Estimated by a model fitted to DFT

ML-estimated r2SCAN+rVV10 gives tetragonal TiGa₃(112) deposited on α-V₂C(110) a separation work of 3.9 J m-2.